Rough figures, taken from calculations and perturbed at random.

Question: For a substitutional Hf impurity at the Si site next to a substitutional P impurity at the Si site (Hf(Si)–P(Si)) in beta-silicon nitride, what is the pair binding energy (positive = bound) for (Hf(Si)–P(Si))^{+} from Hf(Si)^{0} + P(Si)^{+} in approximate HSE06? Answer: 0.18 eV.
We consider C on Si's site next to Mg on Si's site in α-quartz SiO2 (P3221) (remark: C_Si–Mg_Si(+2) can rearrange into a lower defect; the host may rearrange around C_Si–Mg_Si(+2); C_Si–Mg_Si can rearrange into a lower defect; the host may rearrange around Mg_Si(+1); a lower state of Mg_Si(+1) may be missing), for which the approximate HSE06 pair binding energy (positive = bound) for Fermi energy at the valence band edge is about 1.13 eV.
The approximate HSE06 number for the pair binding energy (positive = bound) for (Ti(Hf)–H(i))^{3-} from Ti(Hf)^{2-} + H(i)^{-} of a substitutional Ti impurity at the Hf site next to interstitial H (Ti(Hf)–H(i)) in HZO (Pc, no. 7, ordered alloy structure) is 0.1 eV.
System: a substitutional F impurity at the C site next to a substitutional Ti impurity at the Si site (F(C)–Ti(Si)) in 4H-silicon carbide; functional: approximate r2SCAN; pair binding energy (positive = bound) for (F(C)–Ti(Si))^{-} from F(C)^{0} + Ti(Si)^{-}: about 2.4 eV.
The approximate HSE06 result for the pair binding energy (positive = bound) for Fermi level at the host's own trapped hole's level of Ba on Hf's site next to interstitial Cu in monoclinic HfO2 (P21/c) (remark: Ba_Hf–Cu_i(+3) may not be converged; the host may rearrange around Ba_Hf–Cu_i(+3); the host may rearrange around Ba_Hf(+1); a lower state of Ba_Hf(+1) may be missing) is -0.57 eV.
Within the approximate HSE06 approximation, the pair binding energy (positive = bound) for (O(Se)–Ta(W))^{0} from O(Se)^{0} + Ta(W)^{-} + h⁺ for a substitutional O impurity at the Se site next to a substitutional Ta impurity at the W site (O(Se)–Ta(W)) in 2H-tungsten diselenide (P63/mmc, no. 194) takes the value about -0.10 eV.
The approximate HSE06 result for the pair binding energy (positive = bound) for Fermi energy at mid-gap of C on N's site next to interstitial O in beta-Si3N4 (P63/m) (remark: the host may rearrange around O_i(-2)) is 2.21 eV.
Evaluating the pair binding energy (positive = bound) for (B(C)–H(i))^{+} from B(C)^{0} + H(i)^{+} for a substitutional B impurity at the C site next to interstitial H (B(C)–H(i)) in 3C-silicon carbide with approximate r2SCAN gives about 0.9 eV.
For Al on Ga's site next to interstitial H in InGaZnO4 (P2/m, an ordered alloy), the pair binding energy (positive = bound) for Fermi energy at the valence band edge expected from approximate HSE06 is about 0.31 eV.
If approximate r2SCAN is used for a substitutional C impurity at the Si site next to a substitutional P impurity at the Si site (C(Si)–P(Si)) in alpha-quartz silica, the resulting pair binding energy (positive = bound) for (C(Si)–P(Si))^{+} from C(Si)^{0} + P(Si)^{+} is about 0.3 eV.
